Estimates, from a fitted model

Columns: ML-estimated Debye temperature [kelvin]; ML-estimated bulk modulus B [gigapascals]; ML-estimated highest phonon frequency [cm^-1]
NiGe0.95Al0.05 = 380 143 317
Ru3EuB2 [P6/mmm] = 370 196 578
CuCrGeS5 = 320 57 437
DySiSn2 [P4/nmm] = 230 68 260
MnTm = 230 61 181
NiSrHfSnO6 = 460 161 780
Lu2S2.25Se0.75 = 250 68 303
K5SiAs3 = 200 19.7 458
Fe2CsP2 = 330 48.5 415
Ba2Mn2CuAs2O2 = 260 63 383
Zn3ErK6Cl15 = 200 18.5 332
ZrRh2Mg2 = 280 105 328
MoLu2 = 200 78 178
SrNi3P = 290 98 345
HoNbGe2Rh7 = 310 204 306
SeAsH3O7 = 330 32.8 2380
Rh5Ga4La2 = 300 129 267
TaZrSi [P4/nmm] = 360 158 375
RhFe4 = 380 160 296
Zr2PbN = 270 143 501
FeGdAs3 = 300 95 283
MgIrZr = 250 126 309
Cs0.99Rb0.01 = 40 1.99 138
Ni12Li2As7 = 320 137 356
AlPtY = 240 119 297
SnPt5P = 210 208 334
KTeSe = 150 15.9 212
Sn0.9Hg0.3Ge0.7S0.1 = 190 58 231
PrRh0.02Zn0.98Pb = 230 62 182
Os4P12Sr [Im-3] = 500 185 508
TiMoNb4 = 320 177 270
BiAgMg = 180 52 178